Estimates, from a fitted model

For each compound: ML-estimated E_g [eV]; ML-estimated volume per atom [Å³/atom]; ML-estimated enthalpy of formation ΔH_f [eV/atom]
Cu1.85Fe0.66Mg0.066Cd0.374SnS4.1, 1.24 20.5 -0.53
Zn$_{0.9}$Ga$_{0.05}$P$_{0.1}$S$_{0.95}$, 2.95 19.91 -0.97
CsZnBi (#129), 0.16 36.4 -0.37
NaTbO$_{4}$, 3.80 12.96 -2.15
MgCr$_{1.6}$Fe$_{0.4}$O$_{4}$, 2.26 10.31 -2.54
BaSr$_{2}$(AsO$_{4}$)$_{2}$, 5.27 14.49 -2.64
Na4Nb6PtO19, 2.44 12.17 -2.53
Ag$_{3}$NbSSe$_{3}$, 2.01 26.8 -0.47
KCrV2O7, 1.90 13.59 -2.41
Tl$_{1.85}$Br$_{0.15}$O$_{3}$, 2.38 14.86 -0.80
B0.8Be0.2, 1.45 7.42 -0.08
Na0.3Tl1.7GeTe3, 0.60 32.0 -0.30
Sr$_{1.8}$Ba$_{0.2}$B$_{2}$O$_{5}$, 5.99 13.45 -3.11
Rb2P2SnSe6, 2.01 30.4 -0.64
BaSrF$_{4}$ (#36), 10.25 17.85 -4.20
Ba2Tb2PrTa3O14, 4.13 14.39 -3.49
Na$_{2}$TiN$_{2}$, 2.03 14.05 -0.90
Fe$_{3}$Cl$_{4}$ (#135), 3.15 20.8 -1.02
KAsS$_{2}$, 2.23 27.6 -0.73
Pb$_{3}$Se$_{2}$ICl, 1.52 31.0 -0.67
K$_{0.94}$Na$_{0.06}$CoO$_{2}$ (#129), 1.54 14.33 -1.51
Mn$_{2}$VRuAuO$_{9}$, 1.27 12.83 -1.62
Li$_{2}$Pt$_{3}$O$_{7}$ (#11), 1.99 10.95 -1.07
Dy$_{3}$Al$_{0.5}$SiS$_{2.1}$Te$_{4.9}$, 1.24 27.3 -1.33
BaCd0.5Ca0.5Se2O6, 4.57 16.40 -1.89
Zn$_{0.96}$Sr$_{0.04}$O, 3.22 12.28 -1.84
Nb$_{6}$VAs$_{3}$O$_{25}$, 3.16 13.52 -2.36
Cr$_{0.94}$In$_{0.06}$SiTe$_{3}$ (#148), 0.41 27.3 -0.31
In1.3Cu1.14Se1.86, 1.10 23.7 -0.44
LiTmSi$_{0.2}$Ge$_{0.8}$O$_{4}$, 5.82 11.64 -2.96
Ir$_{0.8}$Ti$_{0.2}$Se$_{2}$, 0.67 19.15 -0.57
K$_{2}$OSe$_{8}$, 1.96 28.3 -0.47